ML-r2SCAN+rVV10 with HSE06 band edges gives orthorhombic Pd2B(101) on top of tetragonal CuInSe2(101) (remark: this method failed a lab check) an electron barrier of 0.1 eV.

ML-DFT-r2SCAN gives a film of crystalline NbPt on a-ZrO2, with 4.5 O/nm² at the interface (remark: a learned potential made the glass) a unrelaxed work of separation of 3.8 J/m².

ML-r2SCAN+rVV10 predicts that Au(111) on Hf-ended SrHfO3(010) (orthorhombic perovskite structure) (remark: this method failed a lab check) has a work of separation of 1.0 J/m².

ML-r2SCAN+rVV10 with HSE06 band edges predicts that the orthorhombic Ba2ZnSb2(010)/cubic Cu3NbS4(110) interface has a valence offset (film less substrate) of 1.7 eV.

ML-r2SCAN+rVV10 with HSE06 band edges predicts that the tetragonal Bi2O2Se(101)/cubic BeS(110) interface, fit 2 has a valence offset (film less substrate) of 1.5 eV.

ML-r2SCAN+U and HSE06 gives Ag2ZnF8 (space group P1) a static permittivity of 5.8.

ML-DFT-HSE06 gives LiMnPO4 (space group I212121) an electronic permittivity of 2.7.

ML-DFT-HSE06 predicts that Sn12GeMo2O32 (space group C2/m) has an estimated band gap of 2.9 eV.